Calculated results with some random noise added

| Crystal | System | Functional | Remark | Result |
|---|---|---|---|---|
| m-ZrO2 | Ca on Zr's site next to Nb on Zr's site | approximate HSE06 | - | thermodynamic charge transition level (-2/-3) from the valence band 4.98 eV |
| β-Ga2O3 | one H atom in an interstitial position paired with substitutional N on the O site at nearest-neighbour distance | approximate HSE06 | N_O–H_i(+5) may not be converged | transition level above valence band (+5/+3) 0.98 eV |